Estimates, from a fitted model

Table. ML-estimated phonon thermal conductivity [W/m·K].
RuGe0.42Sb2Te0.58: 1.90